Machine-learning estimates, not calculations

{"formula": "β-Zr2N2S (0001) with a cubic TiC (100) overlayer", "xc": "ML-r2SCAN+rVV10", "remark": "this method failed a lab check: work of separation", "W_sep [J/m²]": 2}
{"formula": "rhombohedral Te4O9 (0001) with a hexagonal ZrB2 (10-11) overlayer", "xc": "ML-r2SCAN+rVV10", "remark": "this method failed a lab check: work of separation", "W_sep [J/m²]": 2.5}
{"formula": "orthorhombic InS (100) with a chalcopyrite CuAlTe2 (001) overlayer", "xc": "ML-r2SCAN+rVV10", "W_sep [J/m²]": 0.2}
{"formula": "Cu (111) coating on cubic perovskite-structured KMgF3 (110)", "xc": "ML-r2SCAN+rVV10", "remark": "this method failed a lab check: a work of adhesion's change between two substrates", "W_sep [J/m²]": 0.5}
{"formula": "monoclinic HfO2 (10-1) with a hexagonal TiSe (10-10) overlayer", "xc": "ML-r2SCAN+rVV10", "remark": "this method failed a lab check: work of separation", "W_sep [J/m²]": 1.2}
{"formula": "CoAl(110) on NbB(010) (CrB structure)", "xc": "ML-r2SCAN+rVV10", "remark": "this method has passed no lab check, and failed one on pairs that react", "W_sep [J/m²]": 4.2}
{"formula": "hexagonal perovskite Ba5Nb4O15 (0001) with a rhombohedral Ga2O3 (0001) overlayer", "xc": "ML-r2SCAN+rVV10", "W_sep [J/m²]": 1.5}
{"formula": "Fm-3m Th(100) on Pbam Ti9Se2(010)", "xc": "ML-r2SCAN+rVV10", "W_sep [J/m²]": 2.5}
{"formula": "Pd (111) coating on spinel-structured MgGa2O4 (001)", "xc": "ML-r2SCAN+rVV10", "remark": "this method failed a lab check: a work of adhesion's change between two substrates", "W_sep [J/m²]": 1.1}
{"formula": "tetragonal Co2B (110) with a monoclinic Pt6Si5 (001) overlayer", "xc": "ML-r2SCAN+rVV10", "W_sep [J/m²]": 4.9}
{"formula": "orthorhombic Ag3PS4 (010) with a monoclinic TaS3 (10-1) overlayer", "xc": "ML-r2SCAN+rVV10", "remark": "this method failed a lab check: work of separation", "W_sep [J/m²]": 0.3}
{"formula": "Pmc21 AlGaN2(100) [wurtzite (11-20)] on R-3c LaAlO3(11-20)", "xc": "ML-r2SCAN+rVV10", "W_sep [J/m²]": 2.2}